Values estimated by a neural network for known or invented materials (not first-principles results)

formula, symmetry, system, method, remark, result
La3ScO6, R-3, (41-50) surface, ML-r2SCAN, -, ionisation energy 4.30 eV
Rh9Ni4Zr11, "Cmmm, orthorhombic", -, ML-r2SCAN, -, plasma frequency 3.36 eV
Ir2O(SO4), I41/a, -, ML-r2SCAN+rVV10, -, enthalpy of formation -0.80 eV/atom
indium(III) antimonide (InSb), "P6_3mc, hexagonal", Hg_In center, "an ML model of the study of a defect (r2SCAN+rVV10, against HSE06's band edges)", further charges may be stable, E_f(defect) at E_F = (E_V + E_C)/2 for the most favorable chemical potentials 0.45 eV